Predictions of a model fitted to DFT (not calculations)

We ran ML-HSE06 on AgZnNiF6 (P1) and found that its estimated bandgap is 1.99 eV.
We ran ML-HSE06 on Sc₂Mg₂Se₅ (P1̄) and found that its estimated bandgap is 2.10 eV.
When Ba2NiThO6 (R3m) is calculated with ML-HSE06, the estimated bandgap is 3.02 eV.
When HfRa₂O₄ (I4/mmm) is calculated with ML-HSE06, the estimated bandgap is 4.84 eV.
We ran ML-HSE06 on LiNi4Ge5O14(OH) (P-1) and found that its estimated bandgap is 3.77 eV.
When Fe₄Ti₄Lu₅Si₁₁ (P4mm) is calculated with ML-HSE06, the estimated bandgap is 0.00 eV.
We ran ML-HSE06 on CdC₅N₄H₅Cl₃ (P2₁/c) and found that its estimated bandgap is 3.98 eV.
We ran ML-HSE06 on S₁₅HfP₁₆ (Fmm2) and found that its estimated bandgap is 2.14 eV.
We ran ML-HSE06 on NaLaS₂O₈ (P2₁/c) and found that its estimated bandgap is 7.38 eV.
When Mo₄V₃Ti₈ThN₁₆ (P4/mmm) is calculated with ML-HSE06, the estimated bandgap is 0.00 eV.
We ran ML-HSE06 on Ca3GeSe2S2 (R-3m) and found that its estimated bandgap is 2.47 eV.
We ran ML-HSE06 on VAsF2 (C2/m) and found that its estimated bandgap is 0.00 eV.